P-3m1 SrMg2N2(0001) on I-42d SiO2(101) by ML-r²SCAN+rVV10 with HSE06 band edges -> valence band offset of SrMg2N2 with respect to SiO2 3.98 eV
Au16Bi7Se32Sn8Y in I-42m, no. 121 by ML-r2SCAN -> bulk modulus B 45.2 GPa
HfRh/Cd2SeTe(001) metal-semiconductor junction by ML-r²SCAN with HSE06 band edges (remark: this method failed a lab check) -> E_c − E_F at the interface -0.07 eV
cesium thallium magnesium oxide CsTlMg2O4 in I222, no. 23 by ML-r²SCAN+rVV10 -> ΔH_f -1.98 eV/atom